Task: estimate the ML-r²SCAN with HSE06 band edges result for N on O's site in Na3SbO3 (space group I-43m) (remark: further charges may be stable).
Answer: transition level above valence band (0/-1) 2.0 eV

Task: estimate the ML-DD-RSH-CAM result for Zr on Zn's site in ZnGa2Te4 (space group I-4) (remark: further charges may be stable).
Answer: transition level above valence band (0/-1) 2.0 eV

Q: What does ML-r²SCAN+rVV10 with HSE06 band edges give for As at the Se position in MoSe2 (space group R3m) (remark: further charges may be stable)?
A: The transition level above valence band (0/-1) is 0.0 eV.

Q: What does ML-r²SCAN+rVV10 with HSE06 band edges give for Mg vacancy in MgGa2Te2S2 (space group P-3m1) (remark: further charges may be stable)?
A: The transition level above valence band (0/-1) is 0.5 eV.

Task: estimate the ML-r²SCAN with HSE06 band edges result for K at the Ba position in BaSrZn2O2Te2 (space group P3m1) (remark: further charges may be stable).
Answer: transition level above valence band (0/-1) 0.2 eV

Q: What does ML-r²SCAN with HSE06 band edges give for S on P's site in Cd2GeP4 (space group Pnma) (remark: further charges may be stable)?
A: The transition level above valence band (0/-1) is 1.2 eV.

Task: estimate the ML-DD-RSH-CAM result for Li on Cd's site in CdTe (space group P6422) (remark: further charges may be stable).
Answer: transition level above valence band (0/-1) 0.0 eV

Q: What does ML-DD-RSH-CAM give for N at the Se position in Ag2GaAlSe4 (space group I-4) (remark: further charges may be stable)?
A: The transition level above valence band (0/-1) is 0.4 eV.

Q: What does ML-r²SCAN with HSE06 band edges give for P at the Ga position in CuBeGaSe3 (space group Cm) (remark: further charges may be stable)?
A: The transition level above valence band (0/-1) is 1.3 eV.

Task: estimate the ML-r²SCAN with HSE06 band edges result for Li at the Be position in SrBe2N2 (space group I4/mcm) (remark: further charges may be stable).
Answer: transition level above valence band (0/-1) 1.0 eV

Q: What does ML-DD-RSH-CAM give for Mg at the Ca position in CaO (space group Fm-3m) (remark: further charges may be stable)?
A: The transition level above valence band (0/-1) is 6.5 eV.

Q: What does ML-r²SCAN+rVV10 with HSE06 band edges give for N on Se's site in W2SeS3 (space group Pm) (remark: further charges may be stable)?
A: The transition level above valence band (0/-1) is 0.1 eV.

Task: estimate the ML-HSE06 result for a vacancy on the In sublattice in HfNbInMo3O15 (space group P-42m) (remark: further charges may be stable).
Answer: transition level above valence band (0/-1) 1.5 eV

Task: estimate the ML-HSE06 result for interstitial C in MgAl2C2 (space group P-3m1) (remark: further charges may be stable).
Answer: transition level above valence band (0/-1) 1.6 eV

Q: What does ML-r²SCAN with HSE06 band edges give for N at the O position in Y2WO6 (space group P212121) (remark: further charges may be stable)?
A: The transition level above valence band (0/-1) is 2.1 eV.

Task: estimate the ML-HSE06 result for Mg at the In position in CdIn4P4Se (space group R3m) (remark: further charges may be stable).
Answer: transition level above valence band (0/-1) 0.0 eV